Estimates for ideal, clean interfaces

crystal & method & remark & result \\
\hline
Pm-3m TiRu(111) on Fd-3m YNi2(111) & surrogate r²SCAN+rVV10 & - & interface separation energy 3.83 J m⁻² \\
Pnma Ni2Si(001) on Pm-3m SrZrO3(110) & surrogate r²SCAN+rVV10 & this method failed a lab check: work of separation & interface separation energy 1.64 J m⁻² \\
orthorhombic Cr3C2(001)/cubic LiBr(100) interface & surrogate r²SCAN+rVV10 & this method failed a lab check: work of separation & interface separation energy 0.61 J m⁻² \\
Pm-3n Nb3Sn(100) on Fm-3m HfN(100) & surrogate r²SCAN+rVV10 & - & interface separation energy 2.88 J m⁻² \\
cubic TaN(100)/hcp Tl(0001) interface & surrogate r²SCAN+rVV10 & - & interface separation energy 1.02 J m⁻² \\
P-31c Ti6O(0001) on P-62m NaO(10-10) & surrogate r²SCAN+rVV10 & this method failed a lab check: work of separation & interface separation energy 4.33 J m⁻² \\
proustite Ag3AsS3(11-20)/stannite Cu2CdGeTe4(001) interface & surrogate r²SCAN+rVV10 & - & interface separation energy 0.69 J m⁻² \\
Ag(001)/NbSi2(0001) interface & surrogate r²SCAN+rVV10 & this method has passed no lab check, and failed one on pairs that react & work of interfacial separation per unit area 2.31 J m⁻² \\
tetragonal Hf2Si(001)/tetragonal Ba2Nb5O9(001) interface & surrogate r²SCAN+rVV10 & - & interface separation energy 2.93 J m⁻² \\
Fm-3m Rh2P(110) on Fm-3m Co(111) & surrogate r²SCAN+rVV10 & - & interface separation energy 3.43 J m⁻² \\
hexagonal Nb2GaC(0001)/hexagonal Nb5N6(0001) interface & surrogate r²SCAN+rVV10 & - & interface separation energy 2.63 J m⁻² \\
Fm-3m Cu(100) on P4/mmm NbIr(101) & surrogate r²SCAN+rVV10 & - & interface separation energy 3.87 J m⁻² \\
orthorhombic CoB(210)/orthorhombic SrRuO3(010) interface & surrogate r²SCAN+rVV10 & - & interface separation energy 2.74 J m⁻² \\
MAX-phase Zr2InN(0001)/hexagonal Sr(10-11) interface & surrogate r²SCAN+rVV10 & - & interface separation energy 1.78 J m⁻² \\
R-3m AgScO2(01-12) on P63/mmc MnTe(10-10) & surrogate r²SCAN+rVV10 & - & interface separation energy 0.7 J m⁻² \\
cubic GeTe(100)/tetragonal Na2HgO2(001) interface & surrogate r²SCAN+rVV10 & - & interface separation energy 0.28 J m⁻² \\
Os(0001) on Al2O3(100) (β-gallia structure) & surrogate r²SCAN+rVV10 & this method failed a lab check: a work of adhesion's change between two substrates & work of interfacial separation per unit area 0.72 J m⁻² \\
P6/mmm TiB2(10-11) on F-43m ZnTe(111)B & surrogate r²SCAN+rVV10 & this method failed a lab check: work of separation & interface separation energy 0.99 J m⁻² \\
Pa-3 PtP2(100) on F-43m GaAs(110) & surrogate r²SCAN+rVV10 & - & interface separation energy 1.45 J m⁻² \\
P63/mmc Ru(10-11) on Pm-3m TbMg(111) & surrogate r²SCAN+rVV10 & - & interface separation energy 3.74 J m⁻² \\
trigonal Ta2C(01-11)/orthorhombic Sr2Si(001) interface & surrogate r²SCAN+rVV10 & this method failed a lab check: work of separation & interface separation energy 1.63 J m⁻² \\
orthorhombic Cu3Sn(100)/hexagonal MoTe2(0001) interface & surrogate r²SCAN+rVV10 & this method failed a lab check: work of separation & interface separation energy 0.5 J m⁻² \\
rock-salt PaAs(100)/tetragonal Ti4O5(001) interface & surrogate r²SCAN+rVV10 & - & interface separation energy 1.81 J m⁻² \\
Im-3m Ta(100) on I-42d MgSiAs2(110) & surrogate r²SCAN+rVV10 & this method failed a lab check: work of separation & interface separation energy 3.31 J m⁻² \\
spinel Mg2GeO4(110)/rhombohedral Ba3Nb2O8(01-12) interface & surrogate r²SCAN+rVV10 & - & interface separation energy 1.94 J m⁻² \\
bcc Li(100)/tetragonal Sr2TiO4(001) interface & surrogate r²SCAN+rVV10 & this method failed a lab check: work of separation & interface separation energy 1.03 J m⁻² \\
cubic LaZn(110)/cubic SrTiO3(100) interface & surrogate r²SCAN+rVV10 & this method failed a lab check: work of separation & interface separation energy 2.33 J m⁻² \\
rock-salt LiF(100)/monoclinic SrBi2O4(100) interface & surrogate r²SCAN+rVV10 & - & interface separation energy 0.28 J m⁻² \\
P-3m1 HfS2(0001) on P63mc CuI(10-10) & surrogate r²SCAN+rVV10 & - & interface separation energy 0.17 J m⁻² \\
Imma BaAg2(011) on Pm-3m TmTl(111) & surrogate r²SCAN+rVV10 & - & interface separation energy 1.36 J m⁻² \\
bcc Cr(110)/cubic Co2MnGa(100) interface & surrogate r²SCAN+rVV10 & - & interface separation energy 4.66 J m⁻² \\
orthorhombic W2C(101)/cubic Mo3Si(111) interface & surrogate r²SCAN+rVV10 & - & interface separation energy 5.3 J m⁻² \\